Properties predicted by machine learning for materials that may not exist (not simulated directly)

InxGa1−xSb (x = 0.125)–InAs1−xPx (x = 0.1875) heterointerface, coherently strained to (001)-oriented GaSb | ML-HSE06 with spin–orbit coupling | predicted energy gap of the first layer: 0.452 eV
Al0.9375Ga0.0625As0.5P0.5/Si0.375Ge0.625 on Ge(110) | ML-HSE06 with spin–orbit coupling | predicted energy gap of the first layer: 1.96 eV